La2Ba2Sb2O (space group I4/mmm), point defect V_Ba×, Ba-rich limit
functional: ML-r²SCAN
unrelaxed formation energy: 2.14 eV